Output of a DFT surrogate for materials that may not exist (not first-principles results)

Calculations on O6 Pa1 Sr1 W1 [P$\bar{3}$1c] with ML-r2SCAN shifted to the HSE06 gap yield a double refraction for 589 nm light of 0.51.

Calculations on Sc1 Se3 [C2] with ML-r2SCAN+rVV10 yield an elastic stiffness constant C$_{44}$ of 13.6 GPa.